Formula & Space group & Functional & Valence-band hole effective mass [m₀] \\
\hline
Ga12O29 & P-1 & ML-r2SCAN+U & 9 \\